Estimated by a model fitted to DFT

Q: What does surrogate HSE06 give for the Hf monovacancy adjacent to the Sr_Hf substitutional defect in HfZrO4 (space group Pc) (an ordered alloy)?
A: The pair binding energy at total charge -6 is -0.71 eV.

Q: What does ML-HSE06 give for N on O's site next to interstitial Be in α-Al2O3 (space group R-3c)?
A: The complex binding energy with E_F at mid-gap is 2.19 eV.

Task: estimate the ML-r2SCAN result for Ge_Zn + V_Zn complex [0] in ZnO (wurtzite).
Answer: migration barrier 1.69 eV

Task: estimate the estimated HSE06 result for a N interstitial beside a Ga atom occupying a Si site in 4H-SiC (space group P63mc) (remark: shallow levels aren't counted).
Answer: ε(0/-1) referenced to the valence band edge 1.75 eV